About these data: all values are estimated by a machine-learned model of the named method and are neither calculated nor measured. Some random noise has been added.

The short answer is that the ML-estimated DFT (r2SCAN) energy of segregation (dopant at the optimal interface site minus dopant in the semiconductor) for the Mn interstitial at the boundary between Si (001) and a film of ScIn3 (relaxed from COD 1539387) (remark: an idealized interface) is about -1.3 eV.
Note on In (101) on β-gallia-type Al2O3 (100) with Mg at 7.7 atoms per nm² between them (remark: not checked against measurements): relaxed work of adhesion with ML-estimated DFT (r2SCAN) is 0.3 J/m2.
Going by ML-estimated r2SCAN+rVV10, the work of separation (relaxed separated slabs minus the joined interface, per unit area, with the impurity on its preferred side) for an overlayer of Sb (0001) on GaN (11-20) with 2.6 atoms of B per square nanometre at the buried interface (remark: this method failed its lab check) should be 0.6 J/m2.
With exchange and correlation described by ML-estimated DFT (r2SCAN), the segregation energy per atom (most stable interface position minus a position inside the semiconductor) for an extra Al atom between lattice sites at the Pt2Sn3/Si (001) interface (remark: an idealized interface) is about -2.7 eV.
The ML-estimated DFT (r2SCAN) data give the bulk-to-interface transfer energy (dopant energy at the best interface site minus that in the semiconductor) for a single Pt interstitial at the buried interface of amorphous Zn0.7Zr0.3O1.3-covered Si (001) (remark: an idealized interface; a learned potential made the glass) as about -0.2 eV.
In the case of the TiNi2Ga/Si (111) interface with Bi at a site normally held by Si (remark: an idealized interface), the dopant segregation energy (positive if the dopant prefers the semiconductor interior to every interface site) from ML-estimated DFT (r2SCAN) is -0.37 eV.
The short answer is that the ML-estimated hybrid DFT (HSE06) binding energy of the complex (isolated defects minus complex) for neutral defects for the complex formed by interstitial W and a N-for-O substitution in rhombohedral perovskite AlLaO3 is 3.9 eV.
Our ML-estimated hybrid DFT (HSE06) estimate of the binding energy E$_{b}$ (neutral defects, positive = bound) for Ca on Si's site next to interstitial N in diamond cubic Si (Fd-3m) is 2.36 eV.
This section concerns the interface between Co (0001) and Ta2O5 (100) containing B at an areal density of 2.5 nm^-2 (remark: not checked against measurements), whose film-substrate work of separation (including relaxation, with the impurity remaining on the surface where it is more stable) in ML-estimated DFT (r2SCAN) is about 1.1 J/m2.
Within ML-estimated DFT (r2SCAN), the relaxed film-substrate work of separation for Al3Sc (111) in contact with WSi2 (001) across an interface containing 1.3e15 atoms/cm² of F (remark: not checked against measurements) comes to 0.1 J/m2.
If you need the incremental interstitial binding energy for Nb at an interstitial site attached to a single In4V defect in silicon-I (remark: all defects neutral), ML-estimated hybrid DFT (HSE06) gives 1.05 eV.
Based on ML-estimated hybrid DFT (HSE06), the pair binding energy (neutral defects, isolated defects minus complex) for sodium at a substitutional site paired with a chlorine interstitial defect (Na_Si–Cl_i) in silicon is estimated at 2.6 eV.
For diamond cubic Si (Fd-3m) containing interstitial Hf attached to the vacancy-centred Be4V cluster (remark: all defects neutral), we find the ML-estimated hybrid DFT (HSE06) incremental interstitial binding energy to be 2.5 eV.
ML-estimated DFT (r2SCAN) | the Ni2Ga3/Si (110) heterointerface hosting Se at a site normally held by Si (remark: an idealized interface) | interfacial segregation energy | -2.2 eV
For a system consisting of a nearest-neighbor Be_Si–S_i pair in zinc-blende Si0.5Ge0.5 (No. 216, an ordered alloy), the ML-estimated hybrid DFT (HSE06) binding energy (positive if they attract) (between neutral defects) is about 1.51 eV.
ML-estimated hybrid DFT (HSE06) puts the attachment energy (one extra neutral interstitial joining a neutral cluster, positive if bound) for the SeV complex in Si with an interstitial Ni atom attached at 3.6 eV.
For reference, the ML-estimated DFT (r2SCAN) interface segregation energy for the S interstitial sitting between the Zr5Si3 film and the Si (111) surface (remark: an idealized interface) is -5.63 eV.
With exchange and correlation described by ML-estimated DFT (r2SCAN), the film-substrate work of separation (including relaxation, with the impurity remaining on the surface where it is more stable) for the interface between Co (0001) and Al-terminated LiAlO2 (101) containing 4.8e14 Ti atoms per square centimetre (remark: not checked against measurements) is about 2.2 J/m2.
